Estimates, from a fitted model

Columns: ML-estimated thermal conductivity [W/(m K)]; ML-estimated Debye temperature [K]; ML-estimated enthalpy of formation [eV/atom]; ML-estimated bulk modulus K [GPa]
Li2PdO3 5.6, 478, -1.44, 110
Ga0.9In0.1P 24, 420, -0.50, 80
BiCd<sub>4</sub>MgSbTe<sub>8</sub> 0.49, 160, -0.42, 32
sodium orthotitanate 2.4, 459, -2.38, 57
BiSbSe2O 1.0, 184, -0.65, 57
Tl<sub>0.272</sub>Cu<sub>0.408</sub>Ag<sub>0.3</sub>InTe<sub>2</sub> 0.8, 165, -0.34, 32
CeNaSe<sub>3</sub> 1.1, 193, -1.55, 35
Pb0.92Sn0.08F4 1.6, 230, -1.90, 30
Cd<sub>0.6</sub>Zn<sub>0.4</sub>SiAs<sub>2</sub> 4.1, 301, -0.22, 75
GaPtNd 10, 205, -1.04, 110
Na7NbP4 2.0, 310, -0.61, 29
K3AgTe2 1.1, 142, -0.97, 16
EuMg0.12In1.88 1.6, 198, -0.57, 41
Pt0.7V0.3CoSb 7.5, 264, -0.31, 150
HoAu2.76Si0.24 16, 186, -0.72, 130
Tm3Fe5O12 5.4, 504, -2.61, 160
Ga<sub>2</sub>Mg<sub>3</sub>Si<sub>3</sub>O<sub>12</sub> 4.0, 696, -2.97, 160
CsLiMoP2O9 1.8, 322, -2.40, 31
SnGa<sub>2</sub>Ag<sub>2</sub>S<sub>6</sub> 0.77, 231, -0.62, 39
CuCo<sub>1.1</sub>Sn<sub>0.9</sub>S<sub>4</sub> 2.1, 325, -0.53, 80
Cu<sub>0.2</sub>Ag<sub>1.8</sub>Hg<sub>7</sub>P<sub>8</sub>Br<sub>6</sub> 0.66, 159, -0.30, 34
KZnGa 12, 237, -0.15, 27
Li<sub>6</sub>P<sub>4</sub>Mo 3.9, 408, -0.70, 39
CdBr 1.1, 138, -0.80, 21
SiTiNi<sub>2</sub> 11, 373, -0.66, 180
MgGeSb2 6.5, 233, -0.16, 49
NbTb<sub>3</sub>O<sub>7</sub> 1.0, 437, -3.63, 140
Ta2RhSe5 3.1, 187, -0.81, 52
CuHf<sub>5</sub>Sb<sub>3</sub> 11, 279, -0.62, 130
Zr<sub>0.91</sub>Ti<sub>0.09</sub>CoSb 12, 393, -0.77, 130
(NH4)2Co2(SO4)3 1.9, 401, -1.11, 38
InO<sub>5</sub>ScSi 5.5, 552, -3.03, 150